K3B5O8(OH)2 (space group Fdd2) was studied in ML-r²SCAN, where its ε∞ (r2SCAN) equals 2.29.
Within ML-r²SCAN, AlHgAgTe3 (space group P21) is found to have an ε∞ (r2SCAN) of 9.1.
Hg3CaAs6O18Br2 (space group P-1) was studied in ML-HSE, where its high-frequency dielectric constant equals 3.46.
GaBiO3 (space group R3c) was studied in ML-r²SCAN, where its high-frequency dielectric constant equals 5.58.
elpasolite ScNaRb2F6 was studied in ML-r²SCAN, where its ε∞ (r2SCAN) equals 2.11.
Rb10Se4S (space group I4/m) was studied in ML-r²SCAN, where its high-frequency dielectric constant equals 3.16.
AlGaSe3 (space group Cc) was studied in ML-r²SCAN and HSE06, where its high-frequency dielectric constant equals 6.04.
CrNdOTe (space group P4/nmm) was studied in ML-r²SCAN, where its ε∞ (r2SCAN) equals 8.7.